Estimates for ideal, clean interfaces

{"compound": "PtIn₂(110) (Fm3̄m) deposited on copper niobium selenide (110) (P4̄3m)", "method": "ML-estimated r2SCAN+rVV10", "remark": "this method failed a lab check: work of separation", "interface separation energy [J/m²]": 1.01}
{"compound": "SrHg(100) (Pm3̄m) deposited on barium stannate (100) (Pm3̄m)", "method": "ML-estimated r2SCAN+rVV10", "remark": "this method failed a lab check: work of separation", "interface separation energy [J/m²]": 3.24}
{"compound": "LaGa₂(101̄1) (P6/mmm) deposited on cuprous oxide (110) (Pn3̄m)", "method": "ML-estimated r2SCAN+rVV10", "remark": "this method failed a lab check: work of separation", "interface separation energy [J/m²]": 2.45}
{"compound": "molybdenum mononitride (101̄1) (P6₃mc) deposited on calcium monophosphide (101̄0) (P6̄2m)", "method": "ML-estimated r2SCAN+rVV10", "remark": "this method failed a lab check: work of separation", "interface separation energy [J/m²]": 2.6}